Surrogate-model predictions

## CoAl (110) deposited on Ta-terminated Ta$_2$B (001) (CuAl2 type)
ML-r²SCAN+rVV10 results
remark: this method has passed no lab check, and failed one on pairs that react
work of separation (WoS): 4.45 J/m2

## Cu (001) deposited on Si-terminated CoSi (111) (FeSi type)
ML-r²SCAN+rVV10 results
remark: this method has passed no lab check, and failed one on pairs that react
work of separation (WoS): 3.31 J/m2